Machine-learning estimates, not calculations

## InGaAs2 [P-4m2], migration of interstitial Sr, ordered zinc-blende, charge +2
ML-estimated r2SCAN results
migration barrier: 1.1 eV